Approximate values: calculated results with some random noise added.

In this work, the Schottky barrier to the valence band for ScNiSi on top of GaN(000-1) (remark: this method failed its lab check) at the approximate r²SCAN with HSE06 band edges level is 2.3 eV.
The predicted unrelaxed W_sep for a-Al2O3 covered by Au3Be (remark: a learned potential made the glass), using approximate DFT (r2SCAN), is about 2.0 J/m².
The metastable (0/1-) thermodynamic transition level below the conduction band edge for Al on Si's site next to interstitial H in Si2N2O (Cmc21), according to approximate hybrid DFT (HSE06), is 1.2 eV.
Using approximate DFT (r2SCAN), we find that the E_m (3D, upper bound) for Al-vacancy-assisted migration of Al-site Ca in θ-Al2O3 (charge state -4) (remark: r2SCAN's barrier changed by +0.33 eV from the smaller supercell to the larger, so it may not be converged in the cell's size) is 3.6 eV.
For the S(O)-Cu(i) complex in alpha-quartz SiO2, the metastable (1+/0) thermodynamic transition level above the valence band edge at the approximate hybrid DFT (HSE06) level of theory is about 6.00 eV.
Next is a CdS0.5Se0.25Te0.25/Cd0.9375Mg0.0625Se heterostructure (substrate: ZnTe(001)), where approximate HSE06 with spin–orbit coupling puts the conduction band lineup (Cd0.9375Mg0.0625Se measured from CdS0.5Se0.25Te0.25) at 0.1 eV.
Going by approximate DFT (r2SCAN), the E_m in the (1 0 0) plane for N diffusing interstitially in monoclinic ZrO2 (charge state -3) (remark: The r2SCAN search in 96 sites also met a path whose top is at only about 1.2 eV) should be about 2.73 eV.
The energy to transfer the dopant from the GaN interior to the interface that approximate DFT (r2SCAN) assigns to Al- or Ga-site In at the AlN-on-GaN(0001) interface (2.85×10¹⁴ cm⁻²) is about -0.19 eV.
According to approximate DFT (r2SCAN), the ΔG_seg (bulk → GB) for Ni solute in Ag at 800 K equals -0.29 eV.
Approximate hybrid DFT (HSE06) | the C(O)-Zr(Al) complex in sapphire (Al2O3) | pair binding energy (E_F at midgap, positive if bound) | 1.40 eV
The approximate DFT (r2SCAN) value of the lowest site segregation energy ΔE_seg for P solute in Ti at 600 K is -1.1 eV.
